Formula & Space group & Method & Smallest principal Drude plasma energy ħω_p [eV] \\
\hline
Pd$_4$Se & P-42$_1$c, No. 114 & ML-r2SCAN & 2.3 \\
Sr$_2$Zn$_4$Ni$_{10}$PdPt & P-6m2, No. 187 & ML-r2SCAN & 2.6 \\